Estimated by a model fitted to DFT

formula	symmetry	system	functional	remark	result
α-quartz SiO2	-	F_i defect with a single O vacancy as its nearest neighbour	ML-predicted HSE06	shallow levels aren't counted	energy of the +1/-1 transition above the valence band top 4.61 eV
4H-SiC	P63mc	nearest-neighbour pair of an extra Cu atom between lattice sites and a single Se atom replacing Si	surrogate HSE06	-	binding energy of the -1 complex 0.89 eV
HfO2	Pca21	Bi migration by the interstitial mechanism, polar orthorhombic, charge 0	ML-estimated r2SCAN	-	rate-limiting migration barrier 1.39 eV
quartz-type GeO2	-	Ca on Ge's site next to F on O's site	ML-estimated HSE06	-	defect-pair binding energy for Ca_Ge(0) + F_O(+1) → Ca_Ge–F_O(+1) 1.78 eV
rhombohedral LaAlO3	-	K on La's site next to interstitial H	surrogate HSE06	-	equilibrium binding energy at the conduction band's bottom -0.13 eV
β-Ga2O3	-	Te_O-V_Ga complex	ML-estimated HSE06	shallow levels aren't counted	thermodynamic charge transition level (-1/-3) from the valence band 3.31 eV
wurtzite AlN	-	W on Al's site next to interstitial N	ML-predicted HSE06	shallow levels aren't counted	+2/+1 level, VBM-referenced 2.13 eV
ZnS	F-43m	interstitial Ge diffusion, zinc-blende, charge 0	estimated HSE06	-	energy barrier for diffusion (excluding formation) 0.82 eV
ZB InP	-	1NN complex of substitutional Sc on the In site with Mg on the In sublattice	ML-predicted HSE06	-	binding energy (positive if they attract) (Fermi level at the valence band's top) -0.02 eV
Si	Fd-3m	N_Si with a neighbouring V_Si in charge state +1, diamond-cubic	ML-estimated r2SCAN	-	energy barrier for diffusion (excluding formation) 2.85 eV
monoclinic ZrO2	-	Ge replacing a Zr atom paired with interstitial Mn	ML-HSE06	shallow levels aren't counted	thermodynamic charge transition level (+4/+3) from the valence band 1.2 eV
bixbyite Y2O3	-	interstitial Cl next to interstitial H	ML-estimated HSE06	-	binding energy evaluated at the conduction band's bottom -0.04 eV
bixbyite In2O3	-	1NN complex of the Cu-on-In substitution with C on the O sublattice	ML-estimated HSE06	shallow levels aren't counted	+5/+4 charge-state transition energy above the VBM 0.97 eV
wurtzite ZnO	-	P-on-O substitution in the first coordination shell of Al on the Zn sublattice	estimated HSE06	-	binding energy of the pair in charge state +1 -0.05 eV
Al2O3	-	diffusing C interstitials in the +4 charge state, θ-phase	surrogate r2SCAN	-	activation energy for migration 1.57 eV
wurtzite GaN	-	extra Co atom between lattice sites and Ca substituting for Ga side by side	surrogate HSE06	-	binding energy of the complex formed via Ca_Ga(0) + Co_i(+2) → Ca_Ga–Co_i(+2) 1.42 eV